* LaNb2Ge2Bi25O48 [#15]: ML-DFT (r2SCAN) static dielectric constant 51
* SnFeSbO6 [#102]: ML-r2SCAN+U and HSE06 static dielectric constant 14
* PbTeO3 [#11]: ML-DFT (r2SCAN) static dielectric constant 33
* CuBiSe2 [#166]: ML-DFT (r2SCAN) static dielectric constant 53
* Ba4SiAs4 [#137]: ML-r2SCAN and r2SCAN+rVV10 static dielectric constant 18
* LiFeCr4S8 [F-43m]: ML-r2SCAN+U and HSE06 static dielectric constant 12
* InKBr3 [#147]: ML-r2SCAN and r2SCAN+rVV10 static dielectric constant 7
* Na2MnTiO4 [Pc]: ML-r2SCAN+U and HSE06 static dielectric constant 7